Formula	Functional	Remark	Work of interfacial separation [J m⁻²]
rhombohedral Bi2Se3(0001)/cubic SrPd2(111) junction, fit 4	ML-r2SCAN+rVV10	this method failed a lab check	1.57
rhombohedral RbLuO2(0001)/cubic PbS(100) junction	ML-r2SCAN+rVV10	this method failed a lab check	0.27
HfO2(010) (Pbca)/orthorhombic Ir3Si4(100) junction	ML-r2SCAN+rVV10	this method failed a lab check	2.33
P63/mmc Zr(10-11) on Pnma GeS(100)	ML-r2SCAN+rVV10	this method failed a lab check	2.91
rhombohedral Sb(0001)/β-BaO2H2(10-1) junction, fit 2	ML-r2SCAN+rVV10	this method failed a lab check	0.28
fcc Au(111)/SrPdF6(0001) (R-3) junction	ML-r2SCAN+rVV10	this method failed a lab check	0.60
fcc Ag(111)/monoclinic V2O5(001) junction	ML-r2SCAN+rVV10	this method failed a lab check	0.96
cubic CoSi2(111)/tetragonal CuGaS2(110) junction	ML-r2SCAN+rVV10	this method failed a lab check	1.27
Fm-3m HfN(100) on Fd-3m Fe3O4(110)	ML-r2SCAN+rVV10	this method failed a lab check	3.05
hexagonal V2AlC(0001)/trigonal GeO2(10-10) junction	ML-r2SCAN+rVV10	this method failed a lab check	4.01
cubic ThN(111)/c-BN(100) junction, fit 2	ML-r2SCAN+rVV10	this method failed a lab check	4.22
MoSi2-type TaNi2(112)/trigonal Mg3Nb6O11(11-20) junction	ML-r2SCAN+rVV10	this method failed a lab check	3.04
rhombohedral RbNdO2(10-14)/trigonal SiO2(10-10) junction	ML-r2SCAN+rVV10	this method failed a lab check	2.08
cubic RuAl(111)/orthorhombic PdGe(101) junction	ML-r2SCAN+rVV10	this method failed a lab check	3.97
I41md NbP(001) on Fm-3m Rb2O(111)	ML-r2SCAN+rVV10	this method failed a lab check	0.55
fcc Pd(110)/tetragonal SnO(001) junction	ML-r2SCAN+rVV10	this method failed a lab check	2.37